Estimates for ideal, clean interfaces

| crystal | method | remark | separation work [J m⁻²] |
|---|---|---|---|
| bcc Cs(110)/A15 Nb3Au(100) interface | surrogate r2SCAN+rVV10 | - | 1.11 |
| hexagonal PrBr3(10-11)/cubic BaO(100) interface | surrogate r2SCAN+rVV10 | - | 0.26 |
| cubic LaH2(111)/cubic ZnSe(111)A interface | surrogate r2SCAN+rVV10 | this method failed a lab check: work of separation | 1.33 |
| cubic ScPd3(100)/monoclinic Y2S3(10-1) interface | surrogate r2SCAN+rVV10 | this method failed a lab check: work of separation | 1.23 |
| rock-salt NaI(100)/fluorite CaF2(111) interface | surrogate r2SCAN+rVV10 | - | 0.24 |
| fcc Au(111)/cubic InP(111)B interface | surrogate r2SCAN+rVV10 | this method failed a lab check: work of separation | 1.36 |
| cubic Ir(111)/cubic Nb3Sn(110) interface | surrogate r2SCAN+rVV10 | - | 5.83 |
| cubic YIr2(100)/hexagonal Pt2Ge(10-10) interface | surrogate r2SCAN+rVV10 | - | 3.58 |
| hexagonal MnSb(10-10)/D03 Fe3Al(110) interface | surrogate r2SCAN+rVV10 | - | 2.84 |
| hexagonal MgB2(10-11)/cubic NaCl(110) interface | surrogate r2SCAN+rVV10 | this method failed a lab check: work of separation | 0.47 |
| fcc Ni(111)/orthorhombic PtSi(011) interface | surrogate r2SCAN+rVV10 | - | 3.46 |
| Cmcm Sr3Sn2O7(100) on P42/nmc HfO2(001) | surrogate r2SCAN+rVV10 | - | 0.93 |
| Pm-3m ScAl3(110) on P-6m2 LiPd(0001) | surrogate r2SCAN+rVV10 | - | 3.36 |
| tetragonal Nb5Te4(100)/fcc Pt(100) interface | surrogate r2SCAN+rVV10 | - | 2.43 |
| orthorhombic Mo2C(010)/rhombohedral KLaTe2(10-11) interface | surrogate r2SCAN+rVV10 | this method failed a lab check: work of separation | 1.45 |
| hexagonal Ti2GaC(0001)/c-BN(111)A interface | surrogate r2SCAN+rVV10 | this method failed a lab check: work of separation | 4.6 |